"Im-3 CoSb2.4Bi0.6","ML-estimated band gap","0.04 eV"
This thesis concerns ZnBr2O6, which has an ML-estimated incompressibility of 15.3 gigapascals.
Li0.95Zn0.05Ge1.97Ga0.03N3's ML-estimated band gap is 3.76 eV.
At room temperature, W2CaSr2O9 has an ML-estimated highest phonon frequency ω_max of 956 cm⁻¹.
Using WPbBa2O6? Its ML-estimated bandgap is 2.94 eV.
YNd's room-temperature ML-estimated formation enthalpy is -0.08 eV/at..
Al0.87In0.13N [P63mc] is known to have a room-temperature ML-estimated static permittivity of 8.0.
ML-estimated volume per atom (Cd7InS6Cl5): 22.9 Å³
At 300 K, Ag2PtO3 [C2/m] has an ML-estimated E_g of 1.3 eV.
- TaCu3O8: ML-estimated band gap ~ 0.49 eV
Under ambient conditions, Rh2F5 has an ML-estimated formation enthalpy of -1.62 eV/atom.
Ge0.99Pb0.01C1.017B0.015 (room temperature) — ML-estimated Young's modulus: 319 gigapascals